Estimates only: a machine-learned model predicted what each named method would give, and no value below is a calculation or measurement. Some random noise has been added.

Turning to the nearest-neighbour pair of interstitial Li and an interstitial Fe atom in GaN (P63mc), the ML-estimated HSE06 defect-pair binding energy (all species neutral, positive for attraction) amounts to 1.1 eV.
The neutral-pair binding energy (positive when the pair is more stable than its separate neutral parts) that ML-estimated HSE06 assigns to one As atom in place of a host N atom immediately neighbouring an interstitial Pd atom in wurtzite AlN is 1.3 eV.
Note on an interface between Yb and Si(111) containing the Sn-on-Si substitution (remark: an idealized interface): interface segregation energy with ML-estimated r2SCAN is about -0.1 eV.
For bixbyite Sc2O3 with a single Li interstitial sitting right next to one Te atom in place of a host O atom, the ML-estimated HSE06 pair binding energy (energy of the isolated neutral defects minus that of the neutral pair) is -0.19 eV.
Density functional theory with ML-estimated r2SCAN puts the interface segregation energy (referenced to the dopant inside the semiconductor, negative if the best interface site attracts it) for Sn at a site normally held by Si at the interface between YPb2 and Si(111) (remark: an idealized interface) at -0.7 eV.
The sequential binding energy (energy with which the preformed neutral cluster holds one further neutral interstitial) obtained with ML-estimated HSE06 for a vacancy with four Be on neighbouring lattice sites in Si (Fd-3m) with the Pt interstitial attached is 2.70 eV.
For W(110) bonded to Hf-ended aluminium diboride-type HfB2(0001) with 1/4 ML of F in between (remark: not checked against measurements), we find the ML-estimated r2SCAN film-substrate work of separation (including relaxation, with the impurity remaining on the surface where it is more stable) to be about 2.4 J/m2.
